These calculated values have been blurred a little, so none is exact

Compound; Symmetry; System; Theory; Remark; Complex binding energy (positive if bound) for neutral defects [eV]
monoclinic ordered Hf0.5Zr0.5O2; No. 7; Vac_Hf-Ta_Hf complex, atomically ordered alloy; approximate HSE06; "the host may rearrange around Ta_Hf–v_Hf(0); v_Hf(0) can rearrange into a lower defect; the host may rearrange around v_Hf(0); v_Hf can rearrange into a lower defect"; 3.23